{"formula": "Os(0001) on MoB2(01−12) (rhombohedral MoB2 structure)", "xc": "ML-r2SCAN+rVV10", "remark": "this method failed a lab check", "work of separation [J/m²]": 4.24}
{"formula": "As1 Cl5 Rb2", "sg": "I4mm", "xc": "ML-r2SCAN+rVV10", "formation energy [eV per atom]": -1.61}
{"formula": "Cu15 Ge16 Mg1 P32", "sg": "P-4", "xc": "ML-HSE06", "predicted band gap [eV]": 0.00}
{"formula": "Ba2NiGe12O27", "sg": "Cm", "xc": "ML-r²SCAN", "mean electron effective mass [electron masses]": 0.37}
{"formula": "Sc4 Se8 Sn3", "sg": "C2/m", "xc": "ML-r²SCAN", "predicted band gap [eV]": 0.04}
{"formula": "Ge0.40625Si0.59375/Ge0.53125Si0.46875 interface, (110) orientation, at the in-plane lattice constant of Ge", "xc": "ML-HSE06+SOC", "remark": "this method failed a lab check", "electron barrier from the first layer into the second [eV]": 0.07}
{"formula": "O5 P1 Sb1", "sg": "P41212", "case": "neutral O monovacancy, O-rich", "xc": "ML-r²SCAN", "formation energy [eV]": 3.19}
{"formula": "Co7 Ge6 La4", "sg": "Im-3m", "xc": "ML-r²SCAN", "plasma frequency [eV]": 1.92}
{"formula": "Hg2 Mg9 Sb2 Se14", "sg": "Pmmn", "xc": "ML-HSE06", "electronic permittivity": 6.86}
{"formula": "MgInGa5GeN8", "sg": "P1", "xc": "ML-r2SCAN+rVV10", "predicted band gap [eV]": 2.01}
{"formula": "As1 Ga9 Ir3 O4 Sb3", "sg": "Amm2", "xc": "ML-r²SCAN", "bulk modulus [GPa]": 96}
{"formula": "ordered Ba0.5Sr0.5Au", "sg": "P4/mmm", "xc": "ML-r²SCAN", "shear modulus [GPa]": 17.2}
{"formula": "Ti7Cu7Pd3Se18", "sg": "R3m", "xc": "ML-HSE06", "predicted band gap [eV]": 0.00}
{"formula": "amorphous Si54P30Al16 oxide", "xc": "ML-r2SCAN+rVV10", "remark": "a learned potential made the glass", "formation energy [eV/atom]": -2.80}
{"formula": "zinc-blende BN(100) on a K2S(110) substrate", "xc": "ML-r2SCAN+rVV10 with HSE06 band edges", "valence offset (film less substrate) [eV]": 0.19}
{"formula": "P4/nmm SnO(001) on C2/m In2Ge2O7(010)", "xc": "ML-r2SCAN+rVV10 with HSE06 band edges", "valence offset (film less substrate) [eV]": 3.09}